ML estimates for real and hypothetical materials (not calculations):

With ML-r2SCAN+rVV10 with HSE06 band edges, we obtain for P42/mnm FeF2(110) on R-3m NaLuS2(10-14) a barrier height for holes going from FeF2 to NaLuS2 of 0.23 eV.